Estimated by a model fitted to DFT

Task: estimate the surrogate r2SCAN+rVV10 result for the TaSb2(10-1)/Mg(10-10) interface.
Answer: work of separation 1.08 J/m²

Q: What does surrogate r2SCAN+rVV10 give for P213 RhSi(111) on P-3m1 HfSe2(0001) (remark: this method failed a lab check: work of separation)?
A: The work of separation is 1.33 J/m².

Task: estimate the surrogate r2SCAN+rVV10 result for the CoPt(101)/W5Si3(110) interface.
Answer: work of separation 4.17 J/m²

Task: estimate the surrogate r2SCAN+rVV10 result for the TmTl(111)/Nb5N6(0001) interface.
Answer: work of separation 3.03 J/m²

Q: What does surrogate r2SCAN+rVV10 give for the CoSi2(110)/hexagonal NbN(10-11) interface?
A: The work of separation is 3.75 J/m².

Q: What does surrogate r2SCAN+rVV10 give for the CaZn2As2(10-11)/BaMg2As2(0001) interface?
A: The work of separation is 0.87 J/m².

Task: estimate the surrogate r2SCAN+rVV10 result for MoB(112) with an Al(001) overlayer (remark: this method has passed no lab check, and failed one on pairs that react).
Answer: work of separation 3.15 J/m²

Q: What does surrogate r2SCAN+rVV10 give for P63/mmc Mg(10-11) on P63/mmc BaNiO3(10-10) (remark: this method failed a lab check: work of separation)?
A: The work of separation is 2.47 J/m².

Task: estimate the surrogate r2SCAN+rVV10 result for the TaB2(10-11)/LaPd3(110) interface.
Answer: work of separation 3 J/m²

Q: What does surrogate r2SCAN+rVV10 give for the Y5Ge3(10-10)/GaSb(110) interface (remark: this method failed a lab check: work of separation)?
A: The work of separation is 1.94 J/m².

Q: What does surrogate r2SCAN+rVV10 give for zinc blende-type SiC(110) with a Li(110) overlayer (remark: this method failed its lab check)?
A: The work of separation is 2.27 J/m².

Q: What does surrogate r2SCAN+rVV10 give for Fm-3m TiN(100) on R-3m RbNdS2(0001) (remark: this method failed a lab check: work of separation)?
A: The work of separation is 0.24 J/m².

Task: estimate the surrogate r2SCAN+rVV10 result for the PtSi(011)/La2Pd2O5(100) interface (remark: this method failed a lab check: work of separation).
Answer: work of separation 2.04 J/m²

Q: What does surrogate r2SCAN+rVV10 give for Pm-3m MgAu(110) on Pm-3m NbIr3(100)?
A: The work of separation is 3.37 J/m².

Q: What does surrogate r2SCAN+rVV10 give for Imm2 Cu2GeTe3(101) on Fd-3m Ge(111) (remark: this method failed a lab check: work of separation)?
A: The work of separation is 1.73 J/m².

Q: What does surrogate r2SCAN+rVV10 give for I4/mcm Mo2B(101) on P-3m1 PtTe2(0001)?
A: The work of separation is 2.15 J/m².

Q: What does surrogate r2SCAN+rVV10 give for the Li(100)/Pd3Sn(100) interface?
A: The work of separation is 2.85 J/m².

Task: estimate the surrogate r2SCAN+rVV10 result for the NbGe2(10-10)/CaWO4(101) interface (remark: this method failed a lab check: work of separation).
Answer: work of separation 1.04 J/m²

Q: What does surrogate r2SCAN+rVV10 give for the Pt2Ge(10-10)/Sr4As2O(001) interface (remark: this method failed a lab check: work of separation)?
A: The work of separation is 1.93 J/m².

Task: estimate the surrogate r2SCAN+rVV10 result for Im-3m Li(111) on I41/amd Mo2N(001).
Answer: work of separation 2.14 J/m²

Task: estimate the surrogate r2SCAN+rVV10 result for the LaMg2(100)/AlB2(10-11) interface.
Answer: work of separation 2.32 J/m²

Task: estimate the surrogate r2SCAN+rVV10 result for Fm-3m Co2FeSi(111) on C2/c LaNbO4(110) (remark: this method failed a lab check: work of separation).
Answer: work of separation 1.35 J/m²

Q: What does surrogate r2SCAN+rVV10 give for the Mo2N(100)/LaCu2(10-10) interface?
A: The work of separation is 3.22 J/m².

Q: What does surrogate r2SCAN+rVV10 give for Im-3m Na(100) on Fm-3m Rh(111)?
A: The work of separation is 1.67 J/m².

Task: estimate the surrogate r2SCAN+rVV10 result for the PtSn(10-10)/Hf2Si(101) interface.
Answer: work of separation 2.77 J/m²

Task: estimate the surrogate r2SCAN+rVV10 result for R-3m PtCoO2(0001) on C2/m Nb6C5(11-1).
Answer: work of separation 5.33 J/m²

Q: What does surrogate r2SCAN+rVV10 give for the Nb3B2(100)/ZrSiO4(100) interface (remark: this method failed a lab check: work of separation)?
A: The work of separation is 2.15 J/m².

Q: What does surrogate r2SCAN+rVV10 give for YPO4(100) with a Zr(0001) overlayer (remark: this method failed a lab check: a work of adhesion's change between two substrates)?
A: The work of separation is 1.46 J/m².

Task: estimate the surrogate r2SCAN+rVV10 result for Im-3m Ta(110) on R-3m NaTmS2(10-14) (remark: this method failed a lab check: work of separation).
Answer: work of separation 1.85 J/m²

Task: estimate the surrogate r2SCAN+rVV10 result for the hexagonal ZnS(10-10) [4H polytype]/YTaO4(001) interface.
Answer: work of separation 0.59 J/m²

Q: What does surrogate r2SCAN+rVV10 give for the TaSe3(001)/Xe(110) interface (remark: this method failed a lab check: work of separation)?
A: The work of separation is 0.16 J/m².

Task: estimate the surrogate r2SCAN+rVV10 result for the PtSn(10-11)/Nb3B2(100) interface.
Answer: work of separation 3.86 J/m²